R-3m RbHoO2(10-14) on Pca21 CoAsS(120) was studied in ML-r2SCAN+rVV10, where its interface dipole equals -1.94 eV.